Task: estimate the ML-DFT-r2SCAN result for a Zr₅Si₃/GaP(110) stack.
Answer: energy per unit interface area 0.2 J/m2

Task: estimate the ML-DFT-r2SCAN result for a TiC/3C-SiC(110) stack.
Answer: energy per unit interface area 2.2 J/m2

Q: What does ML-DFT-r2SCAN give for MgCu2 on diamond(001)?
A: The energy per unit interface area is 4.0 J/m2.

Task: estimate the ML-DFT-r2SCAN result for a FeCo₂Al/6H-SiC(000-1) stack.
Answer: energy per unit interface area 2.9 J/m2

Q: What does ML-DFT-r2SCAN give for ScRh on AlGaN2(10-10)?
A: The energy per unit interface area is 0.3 J/m2.

Q: What does ML-DFT-r2SCAN give for a HfSn/AlSb(001) stack?
A: The energy per unit interface area is 0.6 J/m2.

Task: estimate the ML-DFT-r2SCAN result for NbTe2 on Si(110).
Answer: energy per unit interface area 0.9 J/m2

Task: estimate the ML-DFT-r2SCAN result for a RuZn₃/GaN(10-10) stack.
Answer: energy per unit interface area 1.6 J/m2